Rough figures, taken from calculations and perturbed at random

[approximate HSE06] monoclinic HfO2, Si_Hf-Ti_Hf complex (remark: some electrons of Si_Hf–Ti_Hf(-3) may be the host's own; some electrons of Si_Hf(-2) may be the host's own): binding energy for Si_Hf(-2) + Ti_Hf(-1) → Si_Hf–Ti_Hf(-3) = 0.02 eV